ML estimates for known or invented materials

| Formula | Theory | Remark | Elastic modulus [GPa] |
|---|---|---|---|
| amorphous Al63Si24B13 oxynitride with 5% N | ML-r²SCAN+rVV10 | a learned potential made the glass | 117 |
| melt-quenched amorphous Ge<sub>0.13</sub>Si<sub>0.47</sub>S<sub>0.4</sub> | ML-r²SCAN+rVV10 | a learned potential made the glass | 42.3 |
| melt-quenched amorphous Si<sub>0.18</sub>Sb<sub>0.53</sub>Te<sub>0.29</sub> | ML-r²SCAN+rVV10 | a learned potential made the glass | 28.6 |
| melt-quenched amorphous silicon lanthanum yttrium oxynitride (La/(Si+La+Y) = 0.4, Y/(Si+La+Y) = 0.09, N/(N+O) = 0.19) | ML-r²SCAN+rVV10 | a learned potential made the glass | 90 |